{"formula": "amorphous Ge35Ga6Se51S8", "xc": "ML-r²SCAN+D3", "remark": "a learned potential made the glass", "estimated band gap (tail states excluded) [eV]": 1.7}
{"formula": "amorphous Ge18As15Te24Se43", "xc": "ML-HSE06", "remark": "a learned potential made the glass", "estimated band gap (tail states excluded) [eV]": 1.8}
{"formula": "amorphous (SiO2)0.758(Al2O3)0.168(Ta2O5)0.075", "xc": "ML-HSE06", "remark": "a learned potential made the glass", "estimated gap with tail states [eV]": 5.2}
{"formula": "amorphous (SiO2)0.726(Al2O3)0.172(Y2O3)0.102", "xc": "ML-r2SCAN", "remark": "a learned potential made the glass", "estimated gap with tail states [eV]": 4.7}
{"formula": "amorphous (Al2O3)0.565(SiO2)0.387(La2O3)0.048", "xc": "ML-HSE06", "remark": "a learned potential made the glass", "estimated gap with tail states [eV]": 5.5}
{"formula": "amorphous GeO1.556N0.296", "xc": "ML-HSE06", "remark": "a learned potential made the glass", "estimated gap with tail states [eV]": 3.7}
{"formula": "amorphous (Ta2O5)0.266(SiO2)0.38(MgO)0.354", "xc": "ML-r2SCAN", "remark": "a learned potential made the glass", "estimated gap with tail states [eV]": 3.9}
{"formula": "amorphous Ge45Mg37Al18 oxynitride with 32% N", "xc": "ML-HSE06", "remark": "a learned potential made the glass", "estimated gap with tail states [eV]": 3.6}
{"formula": "amorphous (SiO2)0.705(Al2O3)0.136(TiO2)0.159", "xc": "ML-r2SCAN", "remark": "a learned potential made the glass", "estimated gap with tail states [eV]": 3.2}
{"formula": "amorphous Ge9As44Te39Se8", "xc": "ML-HSE06", "remark": "a learned potential made the glass", "estimated band gap (tail states excluded) [eV]": 1.5}
{"formula": "amorphous Al0.39Si0.37Sc0.2Mg0.04O0.833N0.555", "xc": "ML-HSE06", "remark": "a learned potential made the glass", "estimated gap with tail states [eV]": 4.1}
{"formula": "amorphous As39Si13Se37S11", "xc": "ML-r²SCAN+D3", "remark": "a learned potential made the glass", "estimated band gap (tail states excluded) [eV]": 1.8}
{"formula": "amorphous Ge66Si14Sb20", "xc": "ML-HSE06", "remark": "a learned potential made the glass", "estimated band gap (tail states excluded) [eV]": 1.5}
{"formula": "amorphous Ge39Te48Se13", "xc": "ML-r²SCAN+D3", "remark": "a learned potential made the glass", "estimated band gap (tail states excluded) [eV]": 1.0}
{"formula": "amorphous Ti0.63Si0.28Mg0.09O1.69N0.147", "xc": "ML-HSE06", "remark": "a learned potential made the glass", "estimated gap with tail states [eV]": 3.5}
{"formula": "melt-quenched amorphous Mg-Si-O-N (cation ratio Mg:Si = 64:36, N/(N+O) = 0.4)", "xc": "ML-r2SCAN", "remark": "a learned potential made the glass", "estimated gap with tail states [eV]": 2.9}
{"formula": "amorphous Sb69S31", "xc": "ML-HSE06", "remark": "a learned potential made the glass", "estimated band gap (tail states excluded) [eV]": 1.4}
{"formula": "amorphous Si0.8Y0.2O1.405N0.33", "xc": "ML-HSE06", "remark": "a learned potential made the glass", "estimated gap with tail states [eV]": 4.8}
{"formula": "amorphous Ga16Ge7As14Te57S6", "xc": "ML-r²SCAN+D3", "remark": "a learned potential made the glass", "estimated band gap (tail states excluded) [eV]": 1.1}
{"formula": "amorphous (SiO2)0.628(Y2O3)0.282(TiO2)0.09", "xc": "ML-r2SCAN", "remark": "a learned potential made the glass", "estimated gap with tail states [eV]": 3.5}
{"formula": "amorphous La0.6Si0.4O1.154N0.364", "xc": "ML-HSE06", "remark": "a learned potential made the glass", "estimated gap with tail states [eV]": 4.2}
{"formula": "amorphous Si0.54Al0.24Ta0.22O1.35N0.426", "xc": "ML-r2SCAN", "remark": "a learned potential made the glass", "estimated gap with tail states [eV]": 2.7}
{"formula": "amorphous Sb32Si14Te54", "xc": "ML-r²SCAN+D3", "remark": "a learned potential made the glass", "estimated band gap (tail states excluded) [eV]": 1.1}
{"formula": "amorphous Ga12Si25As6S57", "xc": "ML-HSE06", "remark": "a learned potential made the glass", "estimated band gap (tail states excluded) [eV]": 2.9}
{"formula": "amorphous Si16Sb20Te47Se17", "xc": "ML-HSE06", "remark": "a learned potential made the glass", "estimated band gap (tail states excluded) [eV]": 1.7}
{"formula": "amorphous (Al2O3)0.636(La2O3)0.182(SiO2)0.182", "xc": "ML-HSE06", "remark": "a learned potential made the glass", "estimated gap with tail states [eV]": 5.4}
{"formula": "amorphous Si57Y25Mg18 oxynitride with 5% N", "xc": "ML-r2SCAN", "remark": "a learned potential made the glass", "estimated gap with tail states [eV]": 4.2}
{"formula": "amorphous Ge24Sb6Te11S59", "xc": "ML-HSE06", "remark": "a learned potential made the glass", "estimated band gap (tail states excluded) [eV]": 2.5}
{"formula": "amorphous Al0.53Si0.47O1.24N0.33", "xc": "ML-r2SCAN", "remark": "a learned potential made the glass", "estimated gap with tail states [eV]": 3.6}
{"formula": "amorphous Ge0.87Al0.13O1.555N0.253", "xc": "ML-r2SCAN", "remark": "a learned potential made the glass", "estimated gap with tail states [eV]": 3.0}
{"formula": "amorphous (SiO2)0.717(TiO2)0.214(Ta2O5)0.07", "xc": "ML-HSE06", "remark": "a learned potential made the glass", "estimated gap with tail states [eV]": 4.9}
{"formula": "amorphous Si0.86Ti0.14O1.66N0.226", "xc": "ML-r2SCAN", "remark": "a learned potential made the glass", "estimated gap with tail states [eV]": 2.5}